Estimates for ideal, clean interfaces

| compound | theory | remark | ideal work of separation [J/m^2] |
|---|---|---|---|
| CsCl-type TiRe(111)/orthorhombic CrB(010) stack | estimated r2SCAN+rVV10 | - | 5.2 |
| cubic Cu3Au(111)/orthorhombic Ba5Sb4(201) stack | estimated r2SCAN+rVV10 | this method failed a lab check: work of separation | 1.5 |
| tetragonal NbRu(101)/rock-salt NbN(100) stack | estimated r2SCAN+rVV10 | - | 3.8 |
| CoSi(110) (FeSi type) with a RuAl(110) overlayer | estimated r2SCAN+rVV10 | this method has passed no lab check, and failed one on pairs that react | 3.8 |